formula & space group & functional & Fermi-level density of states [per eV per atom] \\
\hline
Fe₃TlO & Pm3̄m, #221 & ML-r2SCAN+rVV10 & 0.56 \\